Estimates, from a fitted model

Columns: ML-estimated lattice constant a [Å]; ML-estimated melting temperature [K]; ML-estimated bulk modulus [GPa]
Cs1 Fe1 O8 W2 (P$\bar{3}$) = 6.038, 1326, 34.8
SrNiTi3O8 (R-3m) = 5.149, 1933, 157
In$_{0.6}$La$_{0.4}$Zn$_{0.6}$Sb$_2$ (P4/nmm) = 6.125, 1042, 57
Ba3Mn2RuO9 (P-3m1) = 5.787, 1702, 117
Ba$_{0.6}$Ca$_{0.4}$TiO$_3$ (P4mm) = 3.942, 1897, 132
As1 Er1 Mn1 O1 (P4/nmm) = 3.938, 1764, 78
Gd1 Sn1 (Pm$\bar{3}$m) = 4.219, 1790, 60
As3 Fe1 O12 Sn1 Sr1 (R$\bar{3}$) = 7.83, 1288, 74
Au2 Cd1 F4 (I$\bar{4}$2m) = 8.73, 737, 55
Al12 Cs2 Li3 O18 (P6/mmm) = 6.45, 1852, 96
N1 O2 Sr1 V1 (I4/mcm) = 5.777, 1552, 92
AlAgAu4 (P-42c) = 6.123, 1035, 140
K$_{0.2}$Eu$_{0.8}$Hf$_2$As$_2$ (I4/mmm) = 4.807, 2191, 76
BaGeHPd (P3m1) = 4.409, 1051, 55
Br6 Ca4 O1 (P6$_3$mc) = 9.14, 1015, 29.5
BaSm2Se4 (I-43d) = 9.62, 1862, 56
Cr1 Cs1 F6 Mn1 (Fd$\bar{3}$m) = 10.69, 1202, 56
LuSn3 (Pm-3m) = 4.565, 1104, 60
YbRu12 (Fm-3m) = 8.16, 2209, 272
Hf1 Pd2 (P6$_3$/mmc) = 3.610, 1971, 163
HoCo2P2 (I4/mmm) = 3.857, 1906, 146
EuAl$_{3.6}$Ge$_{0.4}$ (I4/mmm) = 4.614, 1347, 58
Chevrel phase HoMo$_6$Se$_8$ = 9.64, 1594, 80
Cu3 Nb2 Ni1 O9 (P$\bar{3}$m1) = 5.167, 1561, 108